Output of a DFT surrogate for possibly hypothetical materials (not simulated directly)

When YCuSn (Pmma) is calculated with ML-r2SCAN, the interband ε2 (0.5 eV) is 27.9.
We ran ML-r2SCAN on Sr2Al4Pt3Sn (P-4m2) and found that its resistivity times mean free path along best axis is 10.6 ×10⁻¹⁶ Ω m².
When Pd2SeF8 (C2/m) is calculated with ML-r2SCAN+U, the elastic constant (C66) is 10.1 GPa.
We ran ML-r2SCAN+U on Ca4MnY3O12 (Im-3m) and found that its interband ε2 (5 eV) is 1.83.
When La3Ti8In2O16 (R-3) is calculated with ML-r2SCAN, the reflectance (633 nm) is 29.3 %.
We ran ML-r2SCAN on TbTaO4 (terbium tantalate) (I4_1/amd) (remark: 4f levels left out) and found that its estimated least direct gap slope with log volume is -0.99 eV.
We ran ML-PBEsol on TeCu (P4/nmm) and found that its net magnetic moment is 0.000 μB per atom.
We ran ML-r2SCAN on NiIr2Cu (P4/nmm) and found that its bulk over shear modulus is 2.09.